Rough figures, taken from calculations and perturbed at random.

The short answer is that the approximate r2SCAN with hybrid band edges barrier height for holes going from GaN to P2Si2O9 for amorphous P2Si2O9 in contact with GaN (remark: a learned potential made the glass) is 2.0 eV.
Within approximate DFT-r2SCAN, the upper bound on the 3D migration barrier for interstitial cobalt (Co_i) diffusion in polar orthorhombic HfO2 (Pca21, triply positive) (remark: At the highest saddle the closed shell isn't the lowest electronic state; If the spin changes on the way, to 4 unpaired electrons, the barrier in r2SCAN could be as low as 2.86 eV; If the spin changes on the way, to 4 unpaired electrons, the barrier in HSE06 could be as low as 2.84 eV; If the spin changes on the way, to 2 unpaired electrons, the barrier in r2SCAN in the smaller cell could be as low as 3.11 eV) comes to 4.67 eV.
The approximate DFT-r2SCAN value of the lowest total energy found for defects 4.5 Å apart minus that of the nearest pair in the 0 charge state for Ge_Ga-Be_Ga in GaN is about 0.34 eV.
The predicted complex binding energy (positive = bound) for Fermi level at the conduction band minimum for Se_P-C_P in InP, using approximate DFT-HSE06, is about 0.02 eV.
Approximate DFT-HSE06 puts the complex binding energy (positive = bound) for Fermi level at the conduction band minimum for H_i-Al_Ga in GaN at about 0.1 eV.
In the case of N_O-Hf_La in hexagonal La2O3 (remark: the host may rearrange around N_O(+2)), the complex binding energy (positive = bound) for (Hf_La–N_O)^{3+} from Hf_La^{1+} + N_O^{2+} from approximate PBE0 is about 0.4 eV.
Approximate DFT-r2SCAN upper bound on the 3D migration barrier for interstitial magnesium (Mg_i) diffusion in hexagonal La2O3 (P-3m1, doubly positive) (remark: The lowest form's or the saddle's largest moves, in the smaller cell and then in HSE06, add up to over 0.8 Å, so HSE06's value is less sure): about 1.8 eV.
Property: complex binding energy (positive = bound) for neutral pair from neutral constituents; system: Ti_Si-P_Si in 4H-SiC; approximate DFT-HSE06 value: about 0.5 eV.
Approximate r2SCAN+rVV10 unrelaxed work of adhesion for Pb(111)/ML α-In2Se3 (octahedral In down): 0.04 J/m2.
Question: For the GaN/AlxGa1−xN (x = 0.4375) interface on a (0001) AlN substrate (remark: this method failed a lab check: barrier for holes), what is the barrier height for holes going from GaN to Al0.4375Ga0.5625N in approximate HSE06+SOC? Answer: about 0.18 eV.
